Estimates for ideal, clean interfaces

Ta(110) on N-terminated TaN(101̄2) (tungsten carbide structure) by estimated r2SCAN+rVV10 (remark: this method has passed no lab check, and failed one on pairs that react) => reversible work per unit area to separate the interface into two free surfaces 4.52 J m-2
P63/mmc Pt2B(0001) on Pnnm RuP2(010) by estimated r2SCAN+rVV10 (remark: this method failed a lab check: work of separation) => work per unit area to separate the interface into two free surfaces 3.26 J m-2
Pd₃Te₂(010) deposited on LaPt₂(110) by estimated r2SCAN+rVV10 => work per unit area to separate the interface into two free surfaces 2.36 J m-2
YB₁₂(111) deposited on Co₂MnGa(111) by estimated r2SCAN+rVV10 => work per unit area to separate the interface into two free surfaces 5.18 J m-2
Co(0001) on NiSi₂(111) (fluorite type) by estimated r2SCAN+rVV10 (remark: this method has passed no lab check, and failed one on pairs that react) => reversible work per unit area to separate the interface into two free surfaces 3.54 J m-2
TaB(111) deposited on RbLaSe₂(112̄0) by estimated r2SCAN+rVV10 (remark: this method failed a lab check: work of separation) => work per unit area to separate the interface into two free surfaces 1.14 J m-2
C2/m CoGe(100) on P-62m TaN(10-11) by estimated r2SCAN+rVV10 => work per unit area to separate the interface into two free surfaces 2.81 J m-2
AlP(110) deposited on Sr₃BiN(110) by estimated r2SCAN+rVV10 => work per unit area to separate the interface into two free surfaces 0.88 J m-2
Pt₂B(101̄0) deposited on NiSb(0001) by estimated r2SCAN+rVV10 => work per unit area to separate the interface into two free surfaces 3.45 J m-2
AgMg(110) on N-ended TaN(11−21) (ε-TaN structure) by estimated r2SCAN+rVV10 (remark: this method has passed no lab check, and failed one on pairs that react) => reversible work per unit area to separate the interface into two free surfaces 2.01 J m-2
ScRh₃(110) deposited on TmTl(110) by estimated r2SCAN+rVV10 => work per unit area to separate the interface into two free surfaces 4.01 J m-2
V₂B₃(111) deposited on Bi₂Se₃(0001) by estimated r2SCAN+rVV10 (remark: this method failed a lab check: work of separation) => work per unit area to separate the interface into two free surfaces 0.75 J m-2